Estimates for ideal, clean interfaces

formula & method & remark & work of separation [J m-2] \\
\hline
monoclinic BiO2 (100) covered by cubic VRh3 (110) & surrogate r²SCAN+rVV10 & this method failed a lab check: work of separation & 3.99 \\
orthorhombic ZrO2 (100) covered by rhombohedral ScAlCO (01-12) & surrogate r²SCAN+rVV10 & - & 1.27 \\
Cu3Au(111) on KMgF3(110) (cubic perovskite structure) & surrogate r²SCAN+rVV10 & this method failed a lab check: a work of adhesion's change between two substrates & 0.48 \\
cubic YNi2 (100) covered by cubic FeCo (110) & surrogate r²SCAN+rVV10 & - & 3.68 \\
Pm-3m TbMg(100) on Pnma YScO3(100) & surrogate r²SCAN+rVV10 & this method failed a lab check: work of separation & 1.86 \\
Fm-3m TaN(100) on R-3m LaCuO2(01-12) & surrogate r²SCAN+rVV10 & this method failed a lab check: work of separation & 1.41 \\
cubic RuTe2 (111) covered by cubic Ag (111) & surrogate r²SCAN+rVV10 & this method failed a lab check: work of separation & 1.45 \\
cubic GeTe (110) covered by cubic ErSb (100) & surrogate r²SCAN+rVV10 & this method failed a lab check: work of separation & 0.62 \\
Pm-3m ScRh3(100) on Fm-3m SnTe(100) & surrogate r²SCAN+rVV10 & this method failed a lab check: work of separation & 2.95 \\
orthorhombic ZnSb (001) covered by hexagonal Mo2GaC (0001) & surrogate r²SCAN+rVV10 & this method failed a lab check: work of separation & 2.75 \\
trigonal MgCl2 (0001) covered by hexagonal NdGa2 (0001) & surrogate r²SCAN+rVV10 & this method failed a lab check: work of separation & 0.46 \\
rhombohedral NaScO2 (0001) covered by cubic VIr3 (110) & surrogate r²SCAN+rVV10 & this method failed a lab check: work of separation & 0.79 \\